ML estimates for possibly hypothetical materials (not calculations).

| crystal | space group | system | theory | remark | result |
|---|---|---|---|---|---|
| Ti2HfNbZn4 | P2/m, #10 | - | ML-r²SCAN | - | imaginary part of the dielectric constant due to interband transitions at 2 eV 22.8 |
| IrPt2Ge4 | C2/m, #12 | - | ML-r²SCAN | - | V/N 17.1 A^3/atom |
| C18H16CoN14O2(10-1) surface | P-1, #2 | from the bulk band edges | ML-r2SCAN+rVV10 | - | electron affinity (EA) 3.60 eV |
| BaPd2GaSc | P4/nmm, #129 | - | ML-r²SCAN | - | resistivity scaling figure of merit ρλ for the best axis 13.3 ×10⁻¹⁶ Ω m² |
| Zn4CdHgS6 | Cc, #9 | - | ML-r2SCAN and r2SCAN+rVV10 | - | optical anisotropy Δn 0.030 |
| Na6Zn3CrSi2O12 | P1, #1 | - | ML-r2SCAN+U | - | min(E_non-FM) − E_FM 1 meV per magnetic atom |
| RbTaO3 | R3m | - | ML-HSE06 | - | predicted E_g^dir 4.67 eV |
| LuAlGa4 | Cmmm, #65 | - | ML-r²SCAN | - | second-order elastic constant C13 56 GPa |
| CoSb(AsO4)2 | P2_1/m, #11 | - | ML-r2SCAN+U | - | net magnetic moment μ 0.000 μB per atom |
| SiTe2Se6 | C2/c, #15 | - | ML-HSE06 | - | predicted E_g^dir 1.61 eV |
| IrInK | Fmmm, #69 | - | ML-r²SCAN | - | imaginary part of the dielectric constant due to interband transitions at 1 eV 15.6 |
| Ca4Cu2Zn3 | P4/nmm, #129 | - | ML-r²SCAN | - | energy width ΔE of the hyperbolic window 0.000 eV |
| PdPt7Ge2 | I4/mmm, #139 | - | ML-r²SCAN | - | cohesive energy with SOC 5.03 eV/atom |
| RbNbSe2 | P6_3/mmc, #194 | - | ML-r²SCAN | - | mean vibrational frequency 155 cm-1 |
| melt-quenched amorphous AlTiSiON (13.2 at.% Al, 12.8 at.% Ti, 12.8 at.% Si, 40.9 at.% O and 20.2 at.% N) | - | - | ML-r2SCAN+rVV10 | a learned potential made the glass | average cation coordination number 4.51 |
| Ba2WO5 | C2/m, #12 | - | ML-HSE06 | - | optical anisotropy Δn 0.051 |
| SrMgAu2F12 | P3 | - | ML-r²SCAN | - | mean vibrational frequency 273 cm-1 |
| PbIr2Si2 | I4/mmm | - | ML-r²SCAN | - | R(550 nm) 48.6 % |
| SrAuGa2Si | P4mm | - | ML-r²SCAN | - | calculated density 7.28 g/cm3 |
| La2Rh8As | Amm2, #38 | - | ML-r²SCAN | - | bulk modulus B 163 GPa |
| Cs2USnO6 | Fm-3m, #225 | - | ML-r2SCAN shifted to the HSE06 gap+SOC | - | direct absorption coefficient at 589 nm 0.0 per μm |
| CaNi4Ga12 | Im-3, #204 | - | ML-r2SCAN+rVV10 | - | second-order elastic constant C11 184 GPa |
| CsBaAsS3 | P2_1/c, #14 | - | ML-r2SCAN+rVV10 shifted to the HSE06 gap | - | predicted absorption threshold measured from the band-gap energy 0.145 eV |
| Ca12Bi4N3S | Im-3m, #229 | - | ML-r2SCAN+rVV10 | - | formation enthalpy with spin-orbit coupling -1.27 eV/atom |
| ScCu3 | Cm, #8 | - | ML-PBEsol | - | V/N 13.7 A^3/atom |
| Li3Fe12Cu6Si3Ni6Ge2 | C2/m, #12 | - | ML-r²SCAN | - | cohesive energy 4.31 eV/atom |
| ZnGa2O4(100) covered by MgS(100) | - | - | ML-r2SCAN+rVV10 | - | shortest film–substrate distance 1.94 Å |
| Zr7Mn2ReC4O10 | Fm-3m, #225 | - | ML-r²SCAN | - | formation enthalpy with spin-orbit coupling -2.31 eV/atom |
| KHf2N3 | I4/mmm, #139 | at T = 300 K | ML-r²SCAN | - | median free path ℓ of the phonons that carry heat 43 nm |
| Ba2V4CuSi3 | P-4m2, #115 | - | ML-r²SCAN | - | imaginary part of the dielectric constant due to interband transitions at 1 eV 23.2 |
| Sr3Sc2O7 | I4/mmm, #139 | - | ML-r²SCAN | - | imaginary part of the dielectric constant due to interband transitions at 5 eV 0.629 |
| SnPO4 | Cm | - | ML-r2SCAN shifted to the HSE06 gap | - | zero-frequency electronic refractive index 1.80 |